Crystal; Symmetry; Functional; Remark; Predicted bandgap [eV]
Er3Al5MoO15; C2/c; ML-hybrid DFT (HSE06); 4f levels left out; 3.71
Ge₁₂H₁₄S₄Zn; Cc; ML-hybrid DFT (HSE06); -; 2.81
CuBaO₃; Pnma; ML-hybrid DFT (HSE06); -; 1.62
Cu₃Ga₂Te₁₆; Imm2; ML-hybrid DFT (HSE06); -; 0.00
CdZn₃RbCs₃P₄; P1; ML-hybrid DFT (HSE06); -; 1.69
SnLi₂Na₂O₄; P2; ML-hybrid DFT (HSE06); -; 4.33
U₅Ca₂Ba₃Si₁₀O₄₀; Cmcm; ML-HSE06 with spin-orbit coupling; -; 4.26
SiGeAu₂₄O₄₀; P2₁; ML-hybrid DFT (HSE06); -; 2.17
In₄Ra₃O₉; R3̄m; ML-evGW0; -; 3.25
GdCr₃B₄S₁₂; R32; ML-hybrid DFT (HSE06); -; 2.28
Ag₂SO₄; Fddd; ML-GW (G₀W₀@r2SCAN); -; 3.82
VCaF₆; C2/m; ML-hybrid DFT (HSE06); -; 3.28
SrBaOI₂; C2/m; ML-hybrid DFT (HSE06); -; 4.39
AlSb₂₄In₇S₄₈; Cm; ML-hybrid DFT (HSE06); -; 1.96
Ga₇Al₈CoSb₁₆; I4̄2m; ML-hybrid DFT (HSE06); -; 0.16
Cu₆Sn₄Si₆Ni₁₂S; I4̄3m; ML-hybrid DFT (HSE06); -; 0.00
In₂NaPSe₂; I4̄m2; ML-hybrid DFT (HSE06); -; 1.60
Tl7AlSb8; F-43m; ML-hybrid DFT (HSE06); -; 0.00
CaGeP₂; I4̄2d; ML-hybrid DFT (HSE06); -; 1.72
C₁₂H₇Cl₂NO₆; Pc; ML-hybrid DFT (HSE06); -; 3.09
GaSc₈Sb₇Te₂₄; Fd3̄m; ML-DD-RSH-CAM with spin-orbit coupling; -; 0.58
In₃Al₆Sc₂YS₁₈; I2₁2₁2₁; ML-G0W0 with spin-orbit coupling; -; 2.97
AlNaRb₂F₆; Fm3̄m; ML-hybrid DFT (HSE06); -; 9.63
CuSr₂LiAs₂; P6̄m2; ML-hybrid DFT (HSE06); -; 1.13